Approximate values from a learned model for possibly hypothetical materials.

La2YS3 (No. 164) was studied in ML-r2SCAN, where its magnetization M equals 0.000 μB/atom.
Nd2MgIrO6 (P21/c) was studied in ML-HSE06, where its birefringence δ equals 0.120.
Within ML-r²SCAN+rVV10 and HSE06, KTbGeO4 (No. 26) is found to have an elastic tensor component C33 of 137 GPa.
BeGeSb2 (I-42d) was studied in ML-DD-r²SCANH with spin-orbit coupling, where its smallest vertical gap relative to the band gap Eg, both from DD-r2SCANH equals 0.460 eV.
Sr2RuH6 (No. 225) was studied in ML-r2SCAN, where its electron polaron effective mass equals 1.49 m_0.
C8H14Ge4O4Te2Zn (C2/c) was studied in ML-r²SCAN + spin-orbit coupling, where its spin-orbit-induced spin splitting in the valence band equals 0.00 meV.
Within ML-r²SCAN with HSE06 band edges, TaB2 on SiGe(001) (remark: this method failed a lab check) is found to have a p-type SBH of 0.36 eV.
Within ML-r²SCAN+rVV10 with HSE06 band edges, Fe on Sc's site in ScSb3Te6 (R-3m) (remark: further charges may be stable) is found to have a donor ionization energy (0/+) of 1.04 eV.
Within ML-r2SCAN, AlAg8B4Pd3 (No. 44) is found to have a minimum unscreened plasma energy over polarizations of 3.34 eV.
Cs3TaV2O8 (No. 164) was studied in ML-r²SCAN shifted to the HSE06 gap, where its refractive index n (λ → ∞) equals 2.00.
Within ML-r2SCAN, Ni2Rh3 (No. 12) is found to have an imaginary part of the interband dielectric function at 0.5 eV of 189.
Se substituting for O (Se_O) in Cd4OS3 (No. 31) was studied in ML-r²SCAN with HSE06 band edges (remark: further charges may be stable), where its (-/0) defect level below the bottom of the conduction band equals 0.01 eV.
Ba2Al4InGe3 (P-4m2) was studied in ML-r2SCAN, where its imaginary part of the interband dielectric function at 3 eV equals 18.7.
Within ML-r²SCAN+U, Th3PuO8 (No. 166) is found to have a vib. free energy (200 K) of 43.3 meV/atom.
MnI2 (P-3m1) (at 300 K) was studied in ML-r²SCAN+U+rVV10, where its four-phonon scattering as a percentage of all scattering of heat-carrying phonons equals 10.5.
Within ML-r²SCAN with HSE06 band edges, the interface between Sr and AlGaN2(000-1) (remark: this method failed a lab check) is found to have a p-type SBH of 1.64 eV.
Ti2Pd2InSb (No. 42) was studied in ML-r2SCAN, where its vib. free energy (600 K) equals -158 meV/atom.
Within ML-r2SCAN, Li16Zn8Sn16Se37Te2 (P1) is found to have a Young's modulus (Y) of 35.9 GPa.
Within ML-r2SCAN, ZnNd2Cu3 (No. 123) is found to have a transverse speed of sound of 1.58 km s⁻¹.
ZnAlSbS (R3m) was studied in ML-r2SCAN, where its E_ZPE equals 36.8 meV/atom.
cadmium bromide (No. 14) was studied in ML-r2SCAN, where its magnetization M equals 0.000 μB/atom.
Ca2Co3O8 (No. 186) was studied in ML-r²SCAN+U, where its Young's modulus (Y) equals 138 GPa.
Within ML-r2SCAN, Dy3Cr5Sb3C8 (Imm2) is found to have a minimum unscreened plasma energy over polarizations of 0.68 eV.
Sc4BTeS2 (No. 10) was studied in ML-r2SCAN, where its reflectance at 550 nm equals 34.7 %.
TlTe2 (No. 12) was studied in ML-r²SCAN+rVV10, where its elastic tensor component C33 equals 38 GPa.
Within ML-r2SCAN, Y2ScHf3N6 (No. 12) is found to have a hyperbolic bandwidth of 0.000 eV.
N4H7AsO2S2 (Fdd2) was studied in ML-r²SCAN+rVV10 shifted to the HSE06 gap, where its c-axis refractive index at 589 nm equals 1.86.
Within ML-r²SCAN+rVV10, CuCdSe2 (No. 8) is found to have a bandgap calculated with spin–orbit coupling (SOC) of 0.00 eV.
ordered CaIn0.75Al0.25 (No. 123) was studied in ML-r2SCAN, where its average sound speed v_avg equals 2.75 km s⁻¹.
Within ML-HSE06, PbFeF4 (Cmc21) is found to have a refraction index of 1.69.
Ni4GaTa (No. 12) was studied in ML-r2SCAN, where its imaginary part of the interband dielectric function at 0.5 eV equals 64.
ZrPdGa2 (No. 62) was studied in ML-r2SCAN, where its N(EF) equals 0.135 per eV per atom.